A fitted model's guesses for materials that may not exist:

[ML-DFT-r2SCAN] Ag2HgSnF8 (silver mercury tin fluoride) (space group P2/m, monoclinic): ε_inf = 2.8
[ML-DFT-r2SCAN] Al3OF7 (space group C2): ε_inf = 2.1
[ML-DFT-r2SCAN] Ta2O5 (tantalum oxide) (space group P212121, orthorhombic): ε_inf = 4.7
[ML-DFT-HSE06] Li2GdTe2O3F11 (space group P-1): ε_inf = 2.2